# Output of a DFT surrogate (not calculations)

| Crystal | Space group | Theory | Electronic permittivity by r2SCAN |
|---|---|---|---|
| orthorhombic Ag₃SeI | #63 | ML-DFT-r2SCAN | 7.5 |